Surrogate-model predictions (not calculations):

We ran ML-DFT-r2SCAN on ZrMg<sub>2</sub>Ga<sub>6</sub> (space group No. 71) and found that its reflectance (λ = 450 nm) is 63.5 %.
We ran ML-DFT-r2SCAN on Ca<sub>4</sub>TiP<sub>3</sub>Ru<sub>3</sub> (space group No. 1) and found that its reflectance (λ = 450 nm) is 44.6 %.
When BaIr<sub>2</sub>Al<sub>2</sub> (space group No. 129) is calculated with ML-DFT-r2SCAN, the reflectance (λ = 450 nm) is 54.1 %.
We ran ML-DFT-r2SCAN on Mg<sub>2</sub>RhCa<sub>2</sub> (space group No. 139) and found that its reflectance (λ = 450 nm) is 52.6 %.
We ran ML-DFT-r2SCAN on Sr<sub>2</sub>NiIn<sub>3</sub> (space group No. 69) and found that its reflectance (λ = 450 nm) is 45.5 %.
We ran ML-DFT-r2SCAN on Mg5Ta2BiIr2Pd6 (space group R3m, #160) and found that its reflectance (λ = 450 nm) is 50.9 %.
We ran ML-DFT-r2SCAN on ScSb (space group No. 51) and found that its reflectance (λ = 450 nm) is 45.2 %.
When Y<sub>2</sub>MgCu<sub>3</sub> (space group No. 164) is calculated with ML-DFT-r2SCAN, the reflectance (λ = 450 nm) is 38.3 %.
When Cu5InTe4 (space group Pmm2) is calculated with ML-r²SCAN+rVV10, the reflectance (λ = 450 nm) is 39.3 %.
When HfTaB<sub>3</sub> (space group No. 63) is calculated with ML-DFT-r2SCAN, the reflectance (λ = 450 nm) is 48.0 %.
We ran ML-DFT-r2SCAN on CaSi<sub>6</sub>B<sub>3</sub> (space group No. 8) and found that its reflectance (λ = 450 nm) is 41.9 %.
When SrTi<sub>2</sub>SbO<sub>8</sub> (space group No. 12) is calculated with ML-r²SCAN+U, the reflectance (λ = 450 nm) is 11.6 %.
We ran ML-r²SCAN+rVV10 on Co2PTe2 (space group P63/mmc) and found that its reflectance (λ = 450 nm) is 47.1 %.
We ran ML-r²SCAN+rVV10 on ordered La<sub>3</sub>SnSe<sub>1.5</sub>S<sub>0.5</sub> (space group No. 12) and found that its reflectance (λ = 450 nm) is 30.7 %.
We ran ML-DFT-r2SCAN on Sc<sub>2</sub>TiB<sub>6</sub> (space group No. 164) and found that its reflectance (λ = 450 nm) is 45.1 %.
We ran ML-DFT-r2SCAN on BaGd<sub>6</sub>Ge<sub>2</sub> (space group No. 123) and found that its reflectance (λ = 450 nm) is 44.3 %.
We ran ML-r²SCAN+rVV10 on Ba<sub>2</sub>Pd<sub>4</sub>AgBi<sub>3</sub> (space group No. 115) and found that its reflectance (λ = 450 nm) is 38.0 %.
We ran ML-DFT-r2SCAN on SiAg10SnGeSb (space group P-31m) and found that its reflectance (λ = 450 nm) is 58.8 %.
We ran ML-r²SCAN+U on TiNb<sub>2</sub>Cu<sub>2</sub>Pt<sub>2</sub>O<sub>8</sub> (space group No. 156) and found that its reflectance (λ = 450 nm) is 30.5 %.
We ran ML-DFT-r2SCAN on Ti<sub>2</sub>PdN (space group No. 63) and found that its reflectance (λ = 450 nm) is 49.8 %.
When In6Se3S2 (space group R-3m) is calculated with ML-r²SCAN+rVV10, the reflectance (λ = 450 nm) is 42.0 %.
We ran ML-DFT-r2SCAN on YSc2AlO (space group P4/mmm) and found that its reflectance (λ = 450 nm) is 54.6 %.
When Ca<sub>5</sub>YGa<sub>6</sub> (space group No. 71) is calculated with ML-DFT-r2SCAN, the reflectance (λ = 450 nm) is 59.4 %.
When MgIn2Si2SnAs2 (space group P-3m1) is calculated with ML-DFT-r2SCAN, the reflectance (λ = 450 nm) is 47.9 %.